Formula  Space group  System  Functional  Remark  Result
melt-quenched amorphous Fe–Mo–B (58 at.% Fe, 8 at.% Mo and 34 at.% B)  -  -  ML-DFT (r2SCAN)  a learned potential made the glass  density 7.4 g/cm³
GeInSn  Cmce  (110) surface  ML-DFT (r2SCAN)  -  WF 4.2 eV
nitinol on an aluminum arsenide (001) substrate  -  -  ML-DFT (r2SCAN)  -  specific interfacial energy 0.5 J m⁻²
KBaFeWO5F (100) surface  C2, no. 5  from the bulk band edges  ML-hybrid DFT (HSE06)  -  IP 3.1 eV